crystal	symmetry	case	functional	remark	result
orthorhombic Sr2NiN4	#52	-	ML-HSE06	-	clamped-ion dielectric permittivity ε(∞) 6.38
yttrium disilicate (110) covered by zinc(0001)	-	-	ML-r2SCAN+rVV10	this method failed a lab check	work of interfacial separation per unit area 0.63 J m-2
hexagonal Zr2Ni12Co7	#174	paired Ni-on-Zr and Zr-on-Ni antisites, charge: 0	ML-r2SCAN	-	energy required to interchange two atoms on nearby lattice sites 1.04 eV
non-crystalline Te50As21Ge19Si10	-	-	ML-r2SCAN+D3	a learned potential made the glass	predicted electronic gap not counting tail states 1.08 eV
(Al,Li)O_x-inserted amorphous SiO2/HfO2 at a cation dose of 3.6×10¹⁴ cm⁻² (50% Al, 50% Li)	-	-	ML-r2SCAN	a learned potential made the glass; this method failed a lab check; the HfO2 is largely crystalline	V_t shift -0.511 V
orthorhombic Zr3Ti6CuNi6Ir4	#62	-	ML-r2SCAN	-	Drude plasma frequency 2.02 eV
Sb in Mo at 700 K	-	-	ML-r2SCAN	-	GB segregation free energy -1.11 eV
TaB2	I4/mmm	-	ML-PBEsol with spin–orbit coupling	-	electron-phonon resistivity at 300 K 8.3 uOhm cm
non-crystalline ZnO-SiO2-SnO2-GeO2 (molar ratio 69:13:10:8)	-	-	ML-r2SCAN+rVV10	a learned potential made the glass	modulus of elasticity in tension 93 GPa
amorphous Ga74Mg26 oxide	-	-	ML-r2SCAN	a learned potential made the glass	formation energy -2.37 eV per atom
In0.375Ga0.625As0.5Sb0.5/In0.375Al0.625As0.25Sb0.75 interface (substrate: InAs(001))	-	-	ML-HSE06 with spin–orbit coupling	this method failed a lab check	VBO (In0.375Ga0.625As0.5Sb0.5 − In0.375Al0.625As0.25Sb0.75) 0.08 eV
orthorhombic Sm3DyHo4(110) surface	#31	-	ML-RPBE	-	DFT-RPBE adsorption energy E_ads of O -3.35 eV